Estimates, from a fitted model

ML-estimated Young's modulus [gigapascals]
Dy5Pt5Al12Fe4Si6 is 190
Al0.752Si0.048Co6.32W0.88 [#221] is 260
ErCu14Si2 is 160
NbPd2 is 230
La0.7Ho2.3TaO7 is 210
InFe3N is 240
Mg0.99Ca0.01Ag0.965Ni0.005Sb0.99 is 62
Ho4N5 is 230
SmRh4As12 is 170
LaHo2TaS7 is 100
Hg3Zr2Se7 is 44
Cl2O3 is 20
Zr6AlBiC4 [#194] is 240
Ti0.8Sn0.2Se2 is 56
MgGa3 is 63
Nb8.23Co4.77 is 210
CdMoS4 is 35
Fe23N6 is 100
Ta0.3Mn2.7 is 210
PRuTi2 is 240
C5.95B0.05H6 [#61] is 10
Ta2AlSb is 190
Ce0.03Ho0.97 is 63
ScRh2 is 200